a Td-WTe2 contact to ML α-In2Se3 (octahedral In down) was studied in ML-r2SCAN+rVV10 with HSE06 band edges (remark: this method failed a lab check), where its n-type SBH equals -0.20 eV.